Surrogate-model predictions

GaN (gallium mononitride), Be_{i}-v_{Ga} by surrogate HSE06 hybrid DFT → binding energy (v_{Ga}′′ + Be_{i}^{••} -> (v_{Ga}–Be_{i})^{×}, positive if bound) 4.72 eV
o-hafnium(IV) oxide [Pca2_1, no. 29], N_{i}-Se_{O} by ML-estimated HSE06 hybrid DFT → binding energy (Se_{O}′′ + N_{i}′ -> (Se_{O}–N_{i})′′′, positive if bound) 0.37 eV
hexagonal boron nitride, Cl_{i}-W_{B} by ML-estimated HSE06 hybrid DFT → binding energy (W_{B}^{••} + Cl_{i}^{•} -> (W_{B}–Cl_{i})^{•••}, positive if bound) -0.87 eV
HfZrO4 [Pc], C on O's site next to Sr on Hf's site, an ordered alloy by ML-HSE06 hybrid DFT → binding energy (C_{O}^{×} + Sr_{Hf}′′ -> (C_{O}–Sr_{Hf})′′, positive if bound) 0.5 eV
diamond cubic Si [Fd-3m], B on Si's site next to Ca on Si's site by surrogate HSE06 hybrid DFT → binding energy (neutral pair from neutral constituents, positive if bound) 1.22 eV
θ-aluminum(III) oxide, Zr_{Al}-N_{O} by ML-HSE06 hybrid DFT → binding energy (N_{O}^{×} + Zr_{Al}^{•} -> (N_{O}–Zr_{Al})^{•}, positive if bound) -0.1 eV
monoclinic gallium sesquioxide, Fe_{Ga}-As_{O} by ML-estimated HSE06 hybrid DFT → binding energy (As_{O}^{•} + Fe_{Ga}^{×} -> (As_{O}–Fe_{Ga})^{•}, positive if bound) 0.34 eV
wurtzite AlN [P63mc], Fe on Al's site next to Hf on Al's site by estimated HSE06 hybrid DFT → binding energy (neutral pair from neutral constituents, positive if bound) 2.41 eV
zinc-blende SiGe [F-43m], vacancy of Si next to interstitial Na, an ordered alloy by ML-estimated HSE06 hybrid DFT → binding energy (neutral pair from neutral constituents, positive if bound) 1.49 eV
C [Fd-3m], interstitial N next to interstitial Na by ML-HSE06 hybrid DFT → binding energy (EF = Ev + Eg/2, positive if bound) 1.99 eV
rhombohedral LaAlO3 [R-3c], S on O's site next to interstitial vanadium (V, which isn't a vacancy) by surrogate HSE06 hybrid DFT → binding energy (S_{O}^{••••} + vanadium_{i}^{••••} -> (S_{O}–vanadium_{i})^{••••••••}, positive if bound) -2.07 eV
InGaZnO4 (indium gallium zinc oxide) [P2/m, no. 10], Lu_{In}-Ag_{In}, compositionally ordered alloy by ML-predicted HSE06 hybrid DFT → binding energy (p-type limit, EF = Ev, positive if bound) 0.07 eV